{"compound": "ordered Mg0.5Cd0.5S", "space_group": "P-4m2", "system": "substitutional erbium impurity at the cadmium site (ErCd)", "method": "ML-r2SCAN with HSE06 band edges", "remark": "further charges may be stable; 4f levels left out", "(0/+) defect level above the top of the valence band [eV]": 3.08}
{"compound": "AgInSe2 (silver indium selenide)", "space_group": "I-42d", "system": "selenium self-interstitial (Se_i)", "method": "ML-r2SCAN with HSE06 band edges", "remark": "further charges may be stable", "(0/+) defect level above the top of the valence band [eV]": 0.21}
{"compound": "MgHg2Se3", "space_group": "Imm2", "system": "interstitial hydrogen (H_i)", "method": "ML-DD-RSH-CAM", "remark": "further charges may be stable", "(0/+) defect level above the top of the valence band [eV]": 1.32}
{"compound": "TaRuAs", "space_group": "F-43m", "system": "substitutional selenium impurity at the arsenic site (SeAs)", "method": "ML-r2SCAN with HSE06 band edges", "remark": "further charges may be stable", "(0/+) defect level above the top of the valence band [eV]": 1.32}
{"compound": "Rb4LiSc2CuP4", "space_group": "Pmm2", "system": "vacancy on the scandium sublattice (VSc)", "method": "ML-DD-RSH-CAM", "remark": "further charges may be stable", "(0/+) defect level above the top of the valence band [eV]": 0.84}
{"compound": "Ni3P2Se13S", "space_group": "P-1", "system": "antisite selenium on the phosphorus sublattice (SeP)", "method": "ML-r2SCAN+rVV10 with HSE06 band edges", "remark": "further charges may be stable", "(0/+) defect level above the top of the valence band [eV]": 0.66}
{"compound": "Hf7SnO16", "space_group": "P1", "system": "vacancy on the tin sublattice (VSn)", "method": "ML-HSE06", "remark": "further charges may be stable", "(0/+) defect level above the top of the valence band [eV]": 1.24}
{"compound": "Sr5CdSiP10", "space_group": "I-42d", "system": "antisite phosphorus on the silicon sublattice (PSi)", "method": "ML-r2SCAN+rVV10 with HSE06 band edges", "remark": "further charges may be stable", "(0/+) defect level above the top of the valence band [eV]": 1.48}